compound; theory; remark; result
junction between InAlP (In fraction 0.5) and GaAsSb (Sb fraction 0.6875), coherently strained to (001)-oriented Zn0.875Cd0.125Se; ML-HSE06 with spin–orbit coupling; this method failed a lab check; Ec(GaAs0.3125Sb0.6875) - Ec(In0.5Al0.5P) 0.1 eV
In0.125Ga0.875As0.8125P0.1875/AlAs0.9375Sb0.0625 on InAs(001); ML-HSE06 with spin–orbit coupling; this method failed a lab check; Ec(AlAs0.9375Sb0.0625) - Ec(In0.125Ga0.875As0.8125P0.1875) 0.6 eV
junction between Si and Si0.875Ge0.09375Sn0.03125, coherently strained to (001)-oriented GaAs; ML-HSE06 with spin–orbit coupling; this method failed a lab check; Ec(Si0.875Ge0.09375Sn0.03125) - Ec(Si) 0.1 eV
Hg0.6875Mg0.3125S/Hg0.5625Zn0.25Mg0.1875S on InAs0.25P0.75(110); ML-HSE06 with spin–orbit coupling; this method failed a lab check; Ec(Hg0.5625Zn0.25Mg0.1875S) - Ec(Hg0.6875Mg0.3125S) 0.0 eV
junction between InGaSb (In fraction 0.25) and InAs, coherently strained to (001)-oriented InAs0.625Sb0.375; ML-HSE06 with spin–orbit coupling; this method failed a lab check; Ec(InAs) - Ec(In0.25Ga0.75Sb) -0.7 eV
junction between AlAsSb (Sb fraction 0.875) and In0.375Ga0.625As0.3125Sb0.6875, coherently strained to (001)-oriented GaSb; ML-HSE06 with spin–orbit coupling; this method failed a lab check; Ec(In0.375Ga0.625As0.3125Sb0.6875) - Ec(AlAs0.125Sb0.875) -0.8 eV
junction between InGaAs (In fraction 0.3125) and InAlP (In fraction 0.9375), coherently strained to (001)-oriented GaAs; ML-HSE06 with spin–orbit coupling; this method failed a lab check; Ec(In0.9375Al0.0625P) - Ec(In0.3125Ga0.6875As) 0.2 eV
In0.125Al0.1875Ga0.6875As0.1875Sb0.8125/In0.875Ga0.125As on In0.375Al0.625Sb(001); ML-HSE06 with spin–orbit coupling; this method failed a lab check; Ec(In0.875Ga0.125As) - Ec(In0.125Al0.1875Ga0.6875As0.1875Sb0.8125) -0.7 eV
GaAs0.3125Sb0.6875/Al0.5Ga0.5Sb on GaSb(001); ML-HSE06 with spin–orbit coupling; this method failed a lab check; Ec(Al0.5Ga0.5Sb) - Ec(GaAs0.3125Sb0.6875) 0.7 eV
In0.9375Ga0.0625P/Al0.3125Ga0.6875Sb on InP(001); ML-HSE06 with spin–orbit coupling; this method failed a lab check; Ec(Al0.3125Ga0.6875Sb) - Ec(In0.9375Ga0.0625P) 0.6 eV
In0.3125Al0.6875As0.3125P0.6875/GaN0.875Sb0.125 on GaAs(001); ML-HSE06 with spin–orbit coupling; this method failed a lab check; Ec(GaN0.875Sb0.125) - Ec(In0.3125Al0.6875As0.3125P0.6875) -0.2 eV
junction between ZnCdSe (Zn fraction 0.3125) and InGaSb (In fraction 0.3125), coherently strained to (001)-oriented InAs; ML-HSE06 with spin–orbit coupling; this method failed a lab check; Ec(In0.3125Ga0.6875Sb) - Ec(Zn0.3125Cd0.6875Se) 0.4 eV
junction between GaAsP (P fraction 0.125) and InGaAs (In fraction 0.5), coherently strained to (001)-oriented InP; ML-HSE06 with spin–orbit coupling; this method failed a lab check; Ec(In0.5Ga0.5As) - Ec(GaAs0.875P0.125) -0.3 eV
junction between ZnSTe (Te fraction 0.5625) and In0.8125Ga0.1875As0.625P0.375, coherently strained to (001)-oriented InP; ML-HSE06 with spin–orbit coupling; this method failed a lab check; Ec(In0.8125Ga0.1875As0.625P0.375) - Ec(ZnS0.4375Te0.5625) -0.9 eV
junction between MgS and InGaAs (In fraction 0.0625), coherently strained to (001)-oriented GaAs; ML-HSE06 with spin–orbit coupling; this method failed a lab check; Ec(In0.0625Ga0.9375As) - Ec(MgS) -0.6 eV
junction between In0.3125Al0.3125Ga0.375P and In0.4375Al0.3125Ga0.25P, coherently strained to (001)-oriented GaAs; ML-HSE06 with spin–orbit coupling; this method failed a lab check; Ec(In0.4375Al0.3125Ga0.25P) - Ec(In0.3125Al0.3125Ga0.375P) 0.0 eV